These calculated values have been blurred a little, so none is exact.

The approximate r2SCAN meta-GGA data give the energy of segregation to the interface from within GaN for the In-for-Al or In-for-Ga substitution at the heterointerface of Al₀.₂₅Ga₀.₇₅N on (0001)-oriented GaN (0.71×10¹⁴/cm²) as about -0.1 eV.
The approximate r2SCAN meta-GGA value of the energy of segregation to the interface from within Si₀.₇₅Ge₀.₂₅ for Se in place of Ge or Si at the interface of Si0.75Ge0.25 on Si(001) (0.84×10¹⁴ per cm²) (remark: the alloy is an ordered stand-in) is 0.0 eV.
Method: approximate HSE06 hybrid DFT; property: energy of segregation to the interface from within Si₀.₅Ge₀.₅; structure: an interfacial C_Ge or C_Si defect in the Si₀.₅Ge₀.₅/Si(001) heterostructure (1.69×10¹⁴/cm²) (remark: the alloy is an ordered stand-in); value: about -0.2 eV.
For the energy of segregation to the interface from within GaAs of the Si-for-Al or Si-for-Ga substitution at the heterointerface of Al₀.₂₅Ga₀.₇₅As on (001)-oriented GaAs (0.78×10¹⁴/cm²), approximate r2SCAN meta-GGA yields 0.0 eV.
With approximate r2SCAN meta-GGA, the segregation energy relative to bulk germanium for antimony substituted for germanium or silicon at the interface of Ge grown on Si(110) (0.8×10¹⁴/cm²) is about -0.01 eV.
The approximate r2SCAN meta-GGA number for the segregation energy relative to bulk germanium of Cu as an interstitial at the interface of GaAs on Ge(110) (1.46×10¹⁴ per cm²) (remark: another sort of site lies lower) is about -0.1 eV.
The approximate r2SCAN meta-GGA result for the segregation energy relative to bulk silicon of Mg in place of Si at the interface of GaP on Si(001) (0.84×10¹⁴ per cm²) is about -1.9 eV.
Turning to indium occupying the germanium site at the interface of GaAs grown on (110)-oriented germanium (1.46×10¹⁴/cm²), the approximate HSE06 hybrid DFT segregation energy relative to bulk germanium amounts to -0.20 eV.
The segregation energy relative to bulk silicon that approximate HSE06 hybrid DFT assigns to an interfacial As_Ge or As_Si defect in the Si₀.₇₅Ge₀.₂₅/Si(110) heterostructure (1.19×10¹⁴/cm²) (remark: the alloy is an ordered stand-in) is -0.1 eV.
Our approximate HSE06 hybrid DFT estimate of the energy of segregation to the interface from within GaAs for the Zn-for-Al or Zn-for-Ga substitution at the heterointerface of Al₀.₂₅Ga₀.₇₅As on (001)-oriented GaAs (1.56×10¹⁴/cm²) is about 0.07 eV.
The approximate r2SCAN meta-GGA energy of segregation to the interface from within GaAs for the AlAs/GaAs(001) heterojunction with an interfacial O_As defect (1.56×10¹⁴/cm²) (remark: a nearly equal site gives another shift) is about -1.01 eV.
Our approximate HSE06 hybrid DFT estimate of the energy of segregation to the interface from within Si₀.₂₅Ge₀.₇₅ for As substituting for Ge or Si at the interface of Ge grown on Si₀.₂₅Ge₀.₇₅(001) (1.59×10¹⁴/cm²) (remark: the alloy is an ordered stand-in) is about 0.0 eV.
We consider H_i at the In₀.₅Ga₀.₅As/InP(001) heterointerface (1.43×10¹⁴/cm²), for which the approximate HSE06 hybrid DFT energy of segregation to the interface from within In₀.₅Ga₀.₅As is 0.01 eV.
This section concerns aluminum occupying germanium or silicon sites at the interface of silicon grown on (001)-oriented Si₀.₇₅Ge₀.₂₅ (1.66×10¹⁴/cm²) (remark: the alloy is an ordered stand-in), whose segregation energy relative to bulk silicon in approximate r2SCAN meta-GGA is about -0.14 eV.
Applied to Tl in place of Ge or Si at the interface of Ge on Si(001) (0.84×10¹⁴ per cm²), approximate r2SCAN meta-GGA gives the segregation energy relative to bulk silicon as about -0.34 eV.
The approximate r2SCAN meta-GGA data give the segregation energy relative to bulk silicon for selenium substituted for germanium or silicon at the interface of Ge grown on Si(110) (0.8×10¹⁴/cm²) as -0.06 eV.
